ML estimates for known or invented materials

We ran ML-HSE06 + SOC on the ZnSeTe (68.75% Te)/InAlSb (18.75% In) heterojunction, strained to GaSb (110) (remark: this method failed a lab check) and found that its conduction band step from the first layer to the second layer is 0.39 eV. When the SiGe (12.5% Ge)/Si0.65625Ge0.21875Sn0.125 heterojunction, strained to Si0.25Ge0.75 (001) is calculated with ML-HSE06 + SOC (remark: this method failed a lab check), the valence band step from the second layer to the first layer is -0.21 eV. When La8IrSn2 (C2/m) is calculated with ML-DFT (r2SCAN), the ΔH_f is -0.56 eV atom⁻¹. We ran ML-DFT (r2SCAN) on CaGaPtY (Amm2) and found that its ħω_p is 3.72 eV. When amorphous Ge36Te4Co60 is calculated with ML-r²SCAN+rVV10 (remark: a learned potential made the glass), the formation energy per atom (E_form) is 0.05 eV atom⁻¹. When amorphous S0.42Ge0.36Si0.22 is calculated with ML-r²SCAN+rVV10 (remark: a learned potential made the glass), the mass per unit volume is 3.06 g cm⁻³. When GaPtSe(210) surface (P2_13) is calculated with ML-RPBE, the work function is 4.66 eV. When amorphous Zr0.86W0.14O2.14 is calculated with ML-r²SCAN+rVV10 (remark: a learned potential made the glass), the mass per unit volume is 5.74 g cm⁻³. When CrNbO6SrY (P-3m1) is calculated with ML-DFT (r2SCAN), the K_0 is 173 GPa. We ran ML-r²SCAN+rVV10 on amorphous Si0.88B0.12O1.94 (remark: a learned potential made the glass) and found that its formation energy per atom (E_form) is -2.92 eV atom⁻¹. When amorphous silicon gallium oxynitride (Ga/(Si+Ga) = 0.19, N/(N+O) = 0.83) is calculated with ML-r²SCAN+rVV10 (remark: a learned potential made the glass), the formation energy per atom (E_form) is -1.24 eV atom⁻¹. We ran ML-HSE06 + SOC on the GaAsP (6.25% P)/In0.25Al0.125Ga0.625As0.125Sb0.875 heterojunction, strained to Al0.5Ga0.5P (001) (remark: this method failed a lab check) and found that its valence band step from the second layer to the first layer is -1.16 eV. When HgTe3Zn2(310) surface (Imm2) is calculated with ML-DFT (r2SCAN), the surface energy γ is 0.27 J m-2. When a substitutional Ni impurity at the In site in In2S4Sr (Fddd) (in the growth that favours it most) is calculated with ML-r²SCAN+rVV10 with HSE06 band edges (remark: further charges may be stable), the formation energy (E_F = E_g/2) is 1.05 eV. We ran ML-r²SCAN+rVV10 on As3BaIn3 (Pnma) and found that its K_0 is 46.2 GPa. We ran ML-DFT (r2SCAN) on a-SiO2/(Lu,Pm)O_x/a-HfO2 (Lu:Pm = 75:25 in the interlayer) (remark: a learned potential made the glass; this method failed a lab check; the HfO2 is largely crystalline) and found that its ΔV_th is -0.315 V.